This document contains no calculations or measurements, only machine-learned estimates of what each named method would give. Some random noise has been added.

The ML-predicted r2SCAN+rVV10 number for the work of separation (relaxed, with the impurity staying on whichever surface gives the lower energy) of the W(110)/HfO2(-111) (baddeleyite structure) interface with 0.50 ML of P (remark: this method failed a lab check: a work of adhesion's change between two substrates) is 0.71 J/m2.
ML-predicted HSE06 binding energy (energy released when two neutral defects form a neutral pair) for the 1NN complex of substitutional N on the Ge site with La occupying one Ge site in SiGe, ordered as zinc blende (the real alloy is random): 2.40 eV.
In the ML-predicted HSE06 description of the B_Ge substitutional defect immediately neighbouring N at a site normally held by Ge in germanium, the association energy (energy released on pairing, with all species neutral) is 0.50 eV.
For a layer of Sn(100) on a substrate of wolframite-type ZnWO4(010) with B at 6.6 atoms per nm² sandwiched between them (remark: this method failed a lab check: a work of adhesion's change between two substrates), ML-predicted r2SCAN+rVV10 gives the work of separation (relaxed, with the impurity staying on whichever surface gives the lower energy) as 0.94 J/m2.
Density functional theory with ML-predicted HSE06 puts the defect binding energy (pair and separate parts all uncharged, positive means bound) for substitutional In on the Ce site and the Ce vacancy on neighbouring sites in fluorite CeO2 at -0.44 eV.
In this work, the neutral complex binding energy for a defect pair in germanium with a single Hf interstitial next to a single vanadium atom replacing Ge at the ML-predicted HSE06 level is 1.9 eV.
The ML-predicted r2SCAN+rVV10 data give the work of separation (relaxed, with the impurity staying on whichever surface gives the lower energy) for the Ir(111)/KCl(001) (rock salt structure) interface after the addition of a sheet density of 1.0e15 C atoms per cm² (remark: this method failed a lab check: a work of adhesion's change between two substrates) as about 0.6 J/m2.
For the pair stabilization energy (energy saved by combining two neutral defects into a neutral complex) of the first-neighbour pair formed by a substitutional Sb atom and one Si atom in place of a host C atom in C (Fd-3m), ML-predicted HSE06 yields -2.4 eV.
The ML-predicted r2SCAN+rVV10 number for the work of separation (relaxed separated slabs minus the joined interface, per unit area, with the impurity on its preferred side) of an overlayer of Tl(0001) on BaWO4(001) (scheelite structure) with 10.3 atoms of H per square nanometre at the buried interface (remark: this method failed a lab check: a work of adhesion's change between two substrates) is 0.4 J/m2.
The segregation energy (energy change on moving the dopant from inside the semiconductor to its most stable interface site) obtained with ML-predicted r2SCAN for the S_i defect at the interface that Ge(111) forms with Gd3Si5 (remark: an idealized interface) is about -4.6 eV.
Next is the Os(0001)/TiSi2(010) (C54 structure) stack with 4.9e14 atoms/cm² of Mn between the layers (remark: not checked against measurements), where ML-predicted r2SCAN puts the relaxed work of separation (impurity left on the energetically preferred surface) at 4.6 J/m2.
